amorphous In34Sb20Se46 | ML-r2SCAN with HSE06's shift (remark: a learned potential made the glass; this method failed a lab check) | estimated Tauc gap: 0.59 eV
Li4In3Bi (space group P-4m2) | ML-r²SCAN | formation energy per atom: -0.35 eV per atom
K9Ba3Cu23Au2S20 (space group C2/m, No. 12) | ML-HSE06+D3 | estimated band gap: 1.37 eV
Eu3TaAs3O (space group Pnma, No. 62) | ML-GGA-PBEsol | bulk resistivity at room temperature: 85 μΩ cm
R-3 YI3(0001) on Pmn21 Ag3AsS4(010) | ML-r2SCAN+rVV10 with HSE06 band edges | valence band offset (YI3 relative to Ag3AsS4): -0.70 eV
Gd2O2Te (space group P-3m1) | ML-r²SCAN | high-frequency dielectric constant: 6.29
bilayer PtSi4N2H4Cl2 | ML-r2SCAN+rVV10 (remark: this method failed a lab check) | separation work: 0.268 J/m2
CaNi4In (space group F-43m) | ML-r²SCAN | bulk resistivity at room temperature: 17.5 μΩ cm
VNi2Ga on AlGaAs2(110) | ML-r2SCAN with HSE06 band edges (remark: this method failed a lab check) | n-type Schottky barrier height: 0.75 eV
NaNbO3/InScO3 heterojunction, pseudomorphic on SrTiO3(001) | an ML model of a dielectric-dependent hybrid + spin-orbit coupling (remark: this method failed a lab check) | valence band offset (NaNbO3 relative to InScO3): -0.29 eV
Rb2RhF5 (space group Cmcm), (021) surface, from the bulk band edges | ML-HSE | ionization potential: 6.05 eV
bilayer TaCo2Te2 | ML-r2SCAN+rVV10 (remark: this method failed a lab check) | separation work: 0.378 J/m2
Sr3Zr2Ti2NiO12 (space group I4_1/a, No. 88) | ML-r2SCAN+U (remark: without LO-TO splitting) | ω_max(Γ): 805 1/cm
non-crystalline TeAlSiON (26.1 at.% Te, 8.9 at.% Al, 3.9 at.% Si, 36.7 at.% O and 24.4 at.% N) | ML-r2SCAN with HSE06's shift (remark: a learned potential made the glass; this method failed a lab check) | estimated Tauc gap: 2.85 eV
Sc2WO6 (space group Pbcn, No. 60) | ML-HSE | high-frequency dielectric constant: 4.54
In0.8125Ga0.1875As0.3125P0.6875/InP heterojunction, pseudomorphic on InAs0.6875P0.3125(110) | ML-HSE06 + spin-orbit coupling (remark: this method failed a lab check) | valence band offset (In0.8125Ga0.1875As0.3125P0.6875 relative to InP): 0.18 eV
LiHfS (space group Pca2_1, No. 29) | ML-r2SCAN+D4 | formation energy per atom: -1.18 eV per atom
BaFe2(311) slab (space group Fd-3m, No. 227) | ML-r²SCAN | surface energy: 0.43 J/m2
Tl2Pt3S4 (space group Fddd), (001) surface, from the bulk band edges | ML-r²SCAN | ionization potential: 4.65 eV
RbTl2NbO4(010) slab (space group Pmn2_1, No. 31) | ML-r²SCAN | surface energy: 0.14 J/m2
RbTmS2(0001) [R-3m] on a CuBr(110) [F-43m] substrate | ML-r2SCAN+rVV10 (remark: this method failed a lab check) | interface separation energy: 0.24 J/m2
GeS2 (space group P21/c), N on Ge's site | ML-HSE (remark: further charges may be stable) | E(+/0) - E_VBM: 1.43 eV
Er2La3Al4 (space group P2_1/c, No. 14) | ML-r²SCAN | elastic shear modulus: 26.6 GPa
LiSn4Se8(001) slab (space group C2/m, No. 12) | ML-r2SCAN+D4 | work function: 4.66 eV
Cu(111) [Fm-3m]/ZnTe(111)A [F-43m] contact, fit 2 | ML-r2SCAN+rVV10 with HSE06 band edges (remark: this method failed a lab check) | n-type Schottky barrier height: 1.25 eV
AgAu2TiSe4 (space group P-3) | ML-r2SCAN+rVV10 | formation energy per atom: -0.42 eV per atom
CaTaS3 (space group Pnma) | ML-r²SCAN | elastic shear modulus: 38.8 GPa
NaInSe2(10-14) [R-3m]/InAs(110) [F-43m] interface | ML-r2SCAN+rVV10 with HSE06 band edges | valence band offset (NaInSe2 relative to InAs): -1.14 eV
Li2TaN2F (space group Pmm2, No. 25) | ML-r2SCAN0 | high-frequency dielectric constant: 5.18
Ca3Ag2Ge4 (space group C2/m), (101) surface | ML-r²SCAN | surface energy: 0.78 J/m2
CoZrGa2O6 (space group P-1, No. 2) | ML-r2SCAN+U | estimated band gap: 2.86 eV
In3GaTe9Pb2Se3 (space group Cmce, No. 64) | ML-r2SCAN+rVV10 | average electron effective mass: 0.47 m₀